Rough figures, taken from calculations and perturbed at random.

The W_sep for the Mo₂N (100)/YNi₂ (111) interface, according to approximate r²SCAN+rVV10, is 3.0 J m-2.
For the KSmS₂ (101̄4)/Si₃Ge (210) [diamond structure (310)] interface, the W_sep expected from approximate r²SCAN+rVV10 is 0.8 J m-2.
Within approximate r²SCAN+rVV10, the W_sep for the SrAl₄O₇ (001)/cubic GaN (110) interface comes to 1.19 J m-2.
The entry for the TlSbTe₂ (0001)/Ag₃PS₄ (010) interface records the approximate r²SCAN+rVV10 W_sep as about 0.25 J m-2.
